Within ML-r2SCAN + SOC, InGa3O6 in Cm is found to have a r²SCAN bandgap including SOC of 2.50 eV.

Within ML-r2SCAN + SOC, Cs$_{5}$P$_{3}$Sn in No. 62 is found to have a r²SCAN bandgap including SOC of 1.21 eV.

Within ML-r2SCAN + SOC, B$_{3}$NNiO$_{4}$ in No. 61 is found to have a r²SCAN bandgap including SOC of 2.02 eV.

Within ML-r2SCAN + SOC, ScCu3S3 in P-31m is found to have a r²SCAN bandgap including SOC of 1.02 eV.

Within ML-r2SCAN + SOC, Al$_{2}$Ba$_{5}$F$_{16}$ in No. 68 is found to have a r²SCAN bandgap including SOC of 7.87 eV.

Within ML-r2SCAN + SOC, CsN$_{7}$O$_{6}$Si$_{2}$ in No. 2 is found to have a r²SCAN bandgap including SOC of 3.84 eV.

Within ML-r2SCAN + SOC, Ge$_{2}$I$_{6}$Mg in No. 12 is found to have a r²SCAN bandgap including SOC of 2.30 eV.

Within ML-r2SCAN + SOC, Ag$_{2}$LiNbSe$_{4}$ in No. 40 is found to have a r²SCAN bandgap including SOC of 1.65 eV.